# Machine-learning estimates for known or invented materials (not simulated directly)

When InAgBiAuSe4 (I-4) is calculated with ML-HSE06 hybrid DFT, the predicted band gap in the presence of spin-orbit coupling is 0.81 eV.

We ran ML-r2SCANh on AuSbS2 (P3121) and found that its predicted band gap in the presence of spin-orbit coupling is 1.77 eV.